Machine-learning estimates, not calculations

zincblende InP (#216), defect pair of a H interstitial and a Be interstitial by surrogate hybrid DFT (HSE06) → E_bind for Fermi energy at the valence band edge (isolated defects minus complex) -0.54 eV
romarchite (SnO), defect pair of Ge at the Sn position and Cl at the O position by ML-predicted hybrid DFT (HSE06) → E_bind for (Cl_O-Ge_Sn)^+1 from Cl_O^+1 + Ge_Sn^0 (isolated defects minus complex) 0.03 eV